Estimates, from a fitted model

# ML-estimated bulk modulus [GPa]; ML-estimated thermal conductivity [W/(cm K)]; ML-estimated linear thermal expansion coefficient [ppm/°C]; ML-estimated formation enthalpy [eV/atom]; ML-estimated shear modulus μ [GPa]
tetragonal YbTeO$_{4}$ (I4$_{1}$/amd, #141): 116 0.037 8.4 -2.35 53
Ba$_{7}$H$_{12}$Br$_{2}$: 29.5 0.018 18.7 -0.95 18.3
K$_{2}$IrO$_{3}$: 58 0.026 21.6 -1.37 23.9
VRb$_{2}$O$_{5}$: 28.5 0.012 37.4 -1.86 11.7
EuO$_{13}$: 17.9 0.018 24.3 -0.46 10.0
SmRu4Sb12: 100 0.023 10.5 -0.35 53
Sr$_{0.84}$Ca$_{0.16}$CuO$_{2}$: 101 0.031 13.2 -1.95 58
CdGa6Bi2O13: 109 0.022 7.8 -1.88 46.3
BaWSe$_{4}$: 25.8 0.011 15.0 -0.99 9.8
HI$_{3}$: 7.7 0.010 42.4 0.02 4.67
EuFe$_{4}$AgP$_{4}$: 110 0.027 13.3 -0.60 73
monoclinic NaAl$_{0.8}$Fe$_{0.2}$Ge$_{2}$O$_{6}$ (C2/c, #15): 116 0.045 8.1 -2.29 58
GaFeO$_{2}$: 168 0.10 9.5 -1.75 66
TbNiO$_{3}$: 183 0.033 11.5 -2.52 73
VCo: 199 0.37 10.1 -0.18 71
ZnTiF$_{6}$: 22.0 0.030 18.6 -3.26 30.7